Approximate values from a learned model.

Calculations on the point defect V_{P}⁰ in TaP₂ (P6₃/mmc, no. 194) (at the P-rich extreme) with ML-r²SCAN+rVV10 yield a formation energy E_f of 1.6 eV.

Calculations on the interface of In₀.₃₁₂₅Ga₀.₆₈₇₅Sb with Hg₀.₆₂₅Cd₀.₃₇₅S₀.₈₁₂₅Te₀.₁₈₇₅, (001) orientation, at the in-plane lattice constant of Zn₀.₁₂₅Cd₀.₈₇₅Te with ML-HSE06 with spin–orbit coupling (remark: this method failed a lab check) yield an Ec(Hg₀.₆₂₅Cd₀.₃₇₅S₀.₈₁₂₅Te₀.₁₈₇₅) - Ec(In₀.₃₁₂₅Ga₀.₆₈₇₅Sb) of -0.7 eV.

Calculations on the (11-20) surface of ordered ZnTe₀.₂₅Se₀.₇₅ (R3m, no. 160) (from the bulk band edges) with ML-r²SCAN+rVV10 yield an IP of 5.2 eV.

Calculations on Ba₆Nb₂O₁₁ (P1, no. 1) with ML-r²SCAN, without spin-orbit coupling, over all directions yield a conduction-band effective mass of 1.6 mₑ.

With ML-r²SCAN+rVV10, we obtain for the Ti(0001)/SiO₂(101) (I-42d) interface (remark: this method failed a lab check) a separation work of 3.3 J/m2.

With ML-r²SCAN+rVV10 with HSE06 band edges, we obtain for cubic LaAlO₃(110) grown on BaPdS₂(010) an Ev(LaAlO₃) - Ev(BaPdS₂) of -2.3 eV.

With ML-r²SCAN+rVV10, we obtain for the AgCoO₂(10-10)/CaTe(100) interface (remark: this method failed a lab check) a separation work of 0.7 J/m2.

Calculations on CaNi₂TeO₆ (R3, no. 146) with ML-r²SCAN+U (remark: without LO-TO splitting) yield a highest Γ-point phonon frequency of 698 cm⁻¹.

Calculations on the point defect Oᵢ in La₄V₂O₁₁ (P-1, no. 2) (in the growth environment that most promotes this defect) with ML-r²SCAN with HSE06 band edges (remark: further charges may be stable) yield a defect formation energy at mid-gap of 1.4 eV.

Calculations on the (001) surface of Sr₂SnO₄ (Cmce, no. 64) (from the bulk band edges) with ML-r²SCAN yield an IP of 6.3 eV.

Calculations on the interface of In₀.₁₈₇₅Ga₀.₈₁₂₅Sb with In₀.₇₅Al₀.₁₈₇₅Ga₀.₀₆₂₅As₀.₆₈₇₅Sb₀.₃₁₂₅, (110) orientation, at the in-plane lattice constant of GaSb with ML-HSE06 with spin–orbit coupling (remark: this method failed a lab check) yield an Ev(In₀.₁₈₇₅Ga₀.₈₁₂₅Sb) - Ev(In₀.₇₅Al₀.₁₈₇₅Ga₀.₀₆₂₅As₀.₆₈₇₅Sb₀.₃₁₂₅) of 0.5 eV.

Calculations on the La₂O₂S(01-11)/K₂Pt(110) interface, lattice match 3 with ML-r²SCAN+rVV10 (remark: this method failed a lab check) yield a separation work of 0.6 J/m2.

Calculations on Ca₄O₃ (P-3m1, no. 164) with ML-r²SCAN yield an unscreened plasma frequency of 2.5 eV.

With ML-r²SCAN+rVV10, we obtain for a-Si₀.₆₇Al₀.₂₅Li₀.₀₈O₁.₇₅₅ (remark: a learned potential made the glass) a Young's modulus of elasticity of 74 GPa.

With ML-r²SCAN, quasi-harmonic to first order, we obtain for SrGa2O4 (Pca21) a mean linear thermal expansion coefficient at 300 K from r2SCAN of 9 ×10⁻⁶ K⁻¹.

Calculations on Cu₃B₂O₆ (P-1, no. 2) with ML-r²SCAN+U yield a hole effective mass of 6 mₑ.

With ML-r²SCAN, we obtain for Ga₃O₃N (Pnma, no. 62) a bulk modulus B0 of 208 GPa.

With ML-r²SCAN, we obtain for BiIn2Au2 (I4/mmm) an unscreened plasma frequency of 6.6 eV.

With ML-r²SCAN with HSE06's shift, we obtain for amorphous As12Ge46Te42 (remark: a learned potential made the glass; this method failed a lab check) an estimated Tauc band gap of 0.4 eV.

Calculations on MgMn₄F₁₀ (I4/mmm, no. 139) with ML-r²SCAN yield a hole effective mass of 11 mₑ.

Calculations on the interface of In₀.₁₈₇₅Ga₀.₈₁₂₅Sb with InSb, (001) orientation, at the in-plane lattice constant of InAs with ML-HSE06 with spin–orbit coupling (remark: this method failed a lab check) yield an Ec(InSb) - Ec(In₀.₁₈₇₅Ga₀.₈₁₂₅Sb) of -0.1 eV.

Calculations on Bi6Zn2B (Fm-3m) with ML-GGA-PBEsol yield an estimated bandgap energy of 0.0 eV.

With ML-r²SCAN, we obtain for HfPt₄Al (I4/mmm, no. 139) an estimated bandgap energy of 0.0 eV.

With ML-r²SCAN+rVV10, we obtain for the (010) surface of La₂ScTl₅Se₈ (C2/m, no. 12) (from the bulk band edges) an IP of 4.5 eV.

With ML-r²SCAN, we obtain for SrOsO₃ (P6₃/mmc, no. 194) a formation energy per atom of -1.9 eV atom⁻¹.

Calculations on Gd₂NCl (R-3m, no. 166) with ML-GGA-PBEsol yield an electron-phonon resistivity at 300 K of 39 micro-ohm cm.

Calculations on the Ag(111)/RbTmO₂(0001) interface with ML-r²SCAN+rVV10 with HSE06 band edges (remark: this method failed a lab check; 4f levels left out) yield an n-type SBH of 4.5 eV.

With ML-r²SCAN, we obtain for Ca₂TaNb₂AsO₁₂ (I-4, no. 82) a conduction-band effective mass of 2.3 mₑ.

With ML-r²SCAN, we obtain for a-Ge₇In₅₉Sb₁₃Te₂₁ (remark: a learned potential made the glass) a static relative permittivity of 33.

Calculations on NaH₇Pd₃C₇O₁₅ (Cc, no. 9) with ML-r²SCAN+rVV10 (remark: without LO-TO splitting) yield a highest Γ-point phonon frequency of 3467 cm⁻¹.

Calculations on KCl(100) grown on BaTe₃(001) with ML-r²SCAN+rVV10 with HSE06 band edges yield an Ev(KCl) - Ev(BaTe₃) of -1.1 eV.

With ML-HSE, we obtain for the point defect V_{O} in Sc₂SeO₂ (Immm, no. 71) (remark: further charges may be stable) an ε(0/1+) − Ev of 2.3 eV.